{"formula": "Ba3O2(O2)", "sg": "Pnnm", "xc": "ML-r²SCAN", "me* [m₀]": 0.89}
{"formula": "cadmium cobalt chloride (CdCoCl₄)", "sg": "Cmce", "xc": "ML-r2SCAN+U", "effective mass (holes) [m₀]": 4.0}